LaVO₄(001)/HoGaO₃(0001) [P6₃/mmc] by ML-r2SCAN+rVV10 with HSE06 band edges (remark: 4f levels left out) => valence-band offset (LaVO₄ minus HoGaO₃) -0.72 eV
Te(10-10)/ScNbO₄(010), fit 2 by ML-r2SCAN+rVV10 with HSE06 band edges => valence-band offset (Te minus ScNbO₄) 3.24 eV
CuGaTe₂(110)/GaAs(110) by ML-r2SCAN+rVV10 with HSE06 band edges => valence-band offset (CuGaTe₂ minus GaAs) 0.12 eV
MgPSe₃(0001)/InAs(110) by ML-r2SCAN+rVV10 with HSE06 band edges => valence-band offset (MgPSe₃ minus InAs) -1.59 eV